Ag5Cu3Ti4O12 in C2/m / ML-r2SCAN+U / total (electronic + ionic) dielectric constant 20.0
Pr2Ti3Bi2CN2O11 in P-1 / ML-r2SCAN / total (electronic + ionic) dielectric constant 26.9
LuSrRbTeO6 in F-43m, no. 216 / ML-r2SCAN / total (electronic + ionic) dielectric constant 18.1
CaMgSi2O6 in C2/c / ML-r2SCAN / total (electronic + ionic) dielectric constant 8.0